Crystal  Space group  Case  Method  Phonon thermal conductivity [W/(m K)]
AlBiSeO6  P312  at 300 K  ML-r2SCAN+U  6.5
SrCo(AsO4)F2  P21/c, No. 14  at 300 K  ML-r2SCAN+U  1.65
Y2HfO4S  Pbcm, No. 57  at 300 K  ML-r²SCAN  4.7
SrNb2O6  P4/mmm, No. 123  at 300 K  ML-r²SCAN  5.8